| formula | symmetry | method | result |
|---|---|---|---|
| Ca2Ir2Mg3 intermetallic | Cmmm | ML-r2SCAN | reflectivity (450 nm) 51.7 % |
| CaMg2Al2N4 | Cm | ML-r²SCAN shifted to the HSE06 gap | photon energy hν at the 1 per micron onset of direct absorption 3.94 eV |
| I222 Ag2BaSnSe4(100) on Fd-3m Si(111), fit 3 | - | ML-r²SCAN+rVV10 with HSE06 band edges | conduction-band edge of Ag2BaSnSe4 above that of Si 0.24 eV |
| MgBrVO6 | P42nm | ML-HSE06 | estimated Eg (with SOC) 2.76 eV |